crystal & symmetry & theory & result \\
\hline
Pt$_{3}$TlAs & #129 & ML-DFT (r2SCAN) & heat of formation with spin-orbit effects included -0.21 eV/atom \\
Zn$_{2}$CuNi$_{4}$Sb$_{3}$Pt$_{10}$ & #123 & ML-DFT (r2SCAN) & transverse speed of sound 2.15 km s⁻¹ \\